crystal & symmetry & case & theory & remark & result \\
\hline
MgSeTe (Te fraction 0.375)/In$_{0.1875}$Ga$_{0.8125}$As$_{0.5625}$Sb$_{0.4375}$ heterostructure, (001) orientation, at the in-plane lattice constant of InAs$_{0.8125}$Sb$_{0.1875}$ & - & - & ML-HSE06+SOC & this method failed a lab check & VBO (MgSe$_{0.625}$Te$_{0.375}$ relative to In$_{0.1875}$Ga$_{0.8125}$As$_{0.5625}$Sb$_{0.4375}$) -1.54 eV \\
Mg3ZnO4 & R-3m & (01-15) surface & an ML model of the study of adsorption in HSE06 (starting from r2SCAN's structures) & - & fluorine adsorption energy calculated with the HSE06 hybrid functional 1.08 eV \\
Ni5Ga3 on α-Ga2O3(0001) & - & - & ML-r2SCAN with HSE06 band edges & this method failed a lab check & n-SBH 1.17 eV \\
Ni$_{4}$Sc$_{4}$Si$_{4}$Ti$_{3}$Zr$_{3}$ & #62 & - & ML-r2SCAN & - & modulus of elasticity in shear 64 GPa \\